Formula & Symmetry & Method & Interband ε2 (2 eV) \\
\hline
In$_{2}$Li$_{5}$ & No. 166 & ML-r²SCAN & 6.9 \\
PdRuTa$_{2}$ & No. 12 & ML-r²SCAN & 27.6 \\
Ca$_{3}$CoGa$_{3}$ & No. 12 & ML-r²SCAN & 15.8 \\
Ni2Cu7In3 & Pmmm & ML-r²SCAN & 14.3 \\
CaGa$_{2}$Pd$_{2}$ & No. 129 & ML-r²SCAN & 10.4 \\
Co$_{2}$CuNb & No. 123 & ML-r²SCAN & 46.3 \\
Ir$_{2}$PdPt$_{2}$Ru & No. 162 & ML-r²SCAN & 28.0 \\
B$_{2}$Pd$_{3}$Sm & No. 191 & ML-r²SCAN & 12.0 \\
AgAu$_{4}$Pt & No. 65 & ML-r²SCAN & 12.8 \\
BaZn9Al4 & I4/mcm & ML-r²SCAN & 33.5 \\
Pt$_{3}$RuSc$_{4}$ & No. 139 & ML-r²SCAN & 10.1 \\
Ir$_{2}$LaSc & No. 123 & ML-r²SCAN & 17.5 \\